Surrogate-model predictions for possibly hypothetical materials (not simulated directly).

Calculations on the (010) surface of Ga5O6(YO3) [Cmc21] with ML-r2SCAN+rVV10 yield an E$_{vac}$ − E$_{VBM}$ of 7.05 eV.

With ML-r2SCAN+rVV10, we obtain for orthorhombic Ca$_{2}$CeO$_{4}$ (201) [Pbam, orthorhombic] an E$_{vac}$ − E$_{VBM}$ of 4.65 eV.

Calculations on the (013) surface of Na6Tl3FeAs5S16 [Pmma] with ML-r2SCAN+rVV10 yield an E$_{vac}$ − E$_{VBM}$ of 4.35 eV.

With ML-r2SCAN+U, we obtain for orthorhombic NiO$_{3}$S (001) [Pnma, orthorhombic] an E$_{vac}$ − E$_{VBM}$ of 6.83 eV.

Calculations on trigonal Al$_{2}$CdS$_{4}$ (0001) [P-3m1, trigonal] with ML-r2SCAN+rVV10 yield an E$_{vac}$ − E$_{VBM}$ of 5.29 eV.

With ML-r2SCAN meta-GGA, we obtain for monoclinic H$_{2}$MnO$_{8}$S$_{2}$ (100) [P2$_{1}$/c, monoclinic] an E$_{vac}$ − E$_{VBM}$ of 7.28 eV.

With ML-r2SCAN meta-GGA, we obtain for monoclinic BrGeN$_{3}$ (100) [P2$_{1}$, monoclinic] an E$_{vac}$ − E$_{VBM}$ of 7.18 eV.

Calculations on trigonal BeCaMnP$_{2}$ (01-12) [P-3m1, trigonal] with ML-r2SCAN meta-GGA yield an E$_{vac}$ − E$_{VBM}$ of 3.90 eV.

Calculations on triclinic Mg$_{3}$SeTe$_{2}$ (100) [P-1, triclinic] with ML-r2SCAN+rVV10 yield an E$_{vac}$ − E$_{VBM}$ of 5.87 eV.

Calculations on monoclinic CuN$_{4}$NiSi$_{2}$ (010) [Pc, monoclinic] with ML-r2SCAN+rVV10 yield an E$_{vac}$ − E$_{VBM}$ of 5.01 eV.

With ML-r2SCAN+rVV10, we obtain for cubic S$_{2}$Si (110) [I-43m, cubic] an E$_{vac}$ − E$_{VBM}$ of 6.58 eV.

Calculations on monoclinic Se$_{3}$Sr$_{4}$Te (010) [P2/c, monoclinic] with ML-r2SCAN meta-GGA yield an E$_{vac}$ − E$_{VBM}$ of 4.54 eV.